Surrogate-model predictions

ML-estimated r²SCAN+rVV10 predicts that I4/mcm Zr2Si(001) on P4132 Mo3Al2C(100) has an interfacial work of separation of 4.78 J/m^2.
ML-estimated r²SCAN+rVV10 predicts that P42/mnm IrO2(110) on I4/mmm Sr4As2O(101) (remark: this method failed a lab check: work of separation) has an interfacial work of separation of 1.94 J/m^2.
ML-estimated r²SCAN+rVV10 gives Ca (001) bonded to MoC (10−10) (tungsten carbide type) (remark: this method has passed no lab check, and failed one on pairs that react) an interfacial work of separation of 2.77 J/m^2.
ML-estimated r²SCAN+rVV10 predicts that the RbLaSe<sub>2</sub> (0001)/MnTiO<sub>3</sub> (0001) interface has an interfacial work of separation of 0.53 J/m^2.
ML-estimated r²SCAN+rVV10 predicts that the Pt<sub>2</sub>Si (101)/YPt<sub>2</sub> (111) interface has an interfacial work of separation of 3.3 J/m^2.
ML-estimated r²SCAN+rVV10 predicts that F-43m TiNiSn(110) on Fm-3m SrF2(110) has an interfacial work of separation of 0.99 J/m^2.
ML-estimated r²SCAN+rVV10 gives the Mo<sub>2</sub>B (001)/HfSiS (001) interface an interfacial work of separation of 2.83 J/m^2.
ML-estimated r²SCAN+rVV10 gives Fd-3m Bi2Ir2O7(111) on P-3m1 SrZn2P2(0001) (remark: this method failed a lab check: work of separation) an interfacial work of separation of 1.5 J/m^2.
ML-estimated r²SCAN+rVV10 predicts that the HfTe<sub>2</sub> (0001)/Ge (100) interface (remark: this method failed a lab check: work of separation) has an interfacial work of separation of 0.46 J/m^2.
ML-estimated r²SCAN+rVV10 gives the NdZn (110)/Au (100) interface an interfacial work of separation of 2.95 J/m^2.
ML-estimated r²SCAN+rVV10 gives the Ta<sub>3</sub>AlC<sub>2</sub> (0001)/ZrMo<sub>2</sub> (111) interface an interfacial work of separation of 6.24 J/m^2.
ML-estimated r²SCAN+rVV10 gives the V<sub>2</sub>AlC (10-10)/TaAs<sub>2</sub> (10-1) interface an interfacial work of separation of 1.38 J/m^2.
ML-estimated r²SCAN+rVV10 gives the LaLuO<sub>3</sub> (100)/LiF (100) interface an interfacial work of separation of 0.63 J/m^2.
ML-estimated r²SCAN+rVV10 gives I4/mmm ZrAl3(001) on I-42d AgAlSe2(101) (remark: this method failed a lab check: work of separation) an interfacial work of separation of 1.42 J/m^2.
ML-estimated r²SCAN+rVV10 predicts that Pm-3m Rb3AuO(110) on Pbam Bi2Al4O9(010) has an interfacial work of separation of 1.21 J/m^2.
ML-estimated r²SCAN+rVV10 predicts that the Pt (110)/RbLaO<sub>2</sub> (10-14) interface (remark: this method failed a lab check: work of separation) has an interfacial work of separation of 1.6 J/m^2.
ML-estimated r²SCAN+rVV10 predicts that CuZn (110) bonded to LaScO<sub>3</sub> (001) (orthorhombic perovskite type) (remark: this method failed a lab check: a work of adhesion's change between two substrates) has an interfacial work of separation of 1.05 J/m^2.
ML-estimated r²SCAN+rVV10 gives the YNi<sub>2</sub> (110)/Al (111) interface an interfacial work of separation of 3.65 J/m^2.
ML-estimated r²SCAN+rVV10 predicts that the Ta<sub>5</sub>Si<sub>3</sub> (110)/MgAg (110) interface has an interfacial work of separation of 2.59 J/m^2.
ML-estimated r²SCAN+rVV10 predicts that R-3m SnSb2Te4(0001) on Pnma Cd2GeAs4(100) has an interfacial work of separation of 0.39 J/m^2.
ML-estimated r²SCAN+rVV10 predicts that P-4m2 AlGaAs2(100) [zincblende (110)] on Pnma Sb2Se3(100) has an interfacial work of separation of 0.46 J/m^2.
ML-estimated r²SCAN+rVV10 predicts that the ScB<sub>12</sub> (111)/rhombohedral LaAlO<sub>3</sub> (0001) interface (remark: this method failed a lab check: work of separation) has an interfacial work of separation of 1.72 J/m^2.
ML-estimated r²SCAN+rVV10 predicts that the Sn (100)/CoGe<sub>2</sub> (201) interface has an interfacial work of separation of 1.37 J/m^2.
ML-estimated r²SCAN+rVV10 gives the AuZn (110)/Nb<sub>2</sub>Se (100) interface an interfacial work of separation of 1.9 J/m^2.
ML-estimated r²SCAN+rVV10 predicts that the ZrN (100)/Gd<sub>2</sub>BiO<sub>2</sub> (101) interface has an interfacial work of separation of 1.36 J/m^2.
ML-estimated r²SCAN+rVV10 gives the Zr<sub>5</sub>Ge<sub>3</sub> (10-10)/PtSe<sub>2</sub> (0001) interface an interfacial work of separation of 2.28 J/m^2.
ML-estimated r²SCAN+rVV10 gives the CuS<sub>2</sub> (100)/tetragonal YSi<sub>2</sub> (001) interface an interfacial work of separation of 1.56 J/m^2.
ML-estimated r²SCAN+rVV10 predicts that the Tc (0001)/Sb<sub>2</sub>Te (0001) interface has an interfacial work of separation of 1.92 J/m^2.
ML-estimated r²SCAN+rVV10 gives the Gd<sub>2</sub>BiO<sub>2</sub> (001)/Ca<sub>2</sub>AsI (10-14) interface (remark: this method failed a lab check: work of separation) an interfacial work of separation of 0.89 J/m^2.
ML-estimated r²SCAN+rVV10 predicts that the HfB<sub>12</sub> (110)/AuZn (110) interface has an interfacial work of separation of 2.89 J/m^2.
ML-estimated r²SCAN+rVV10 gives the MoSi<sub>2</sub> (001)/FeSi (100) interface (remark: this method failed a lab check: work of separation) an interfacial work of separation of 4.52 J/m^2.
ML-estimated r²SCAN+rVV10 gives P63/mmc Nb2GaC(10-10) on R-3m YOF(0001) (remark: this method failed a lab check: work of separation) an interfacial work of separation of 0.67 J/m^2.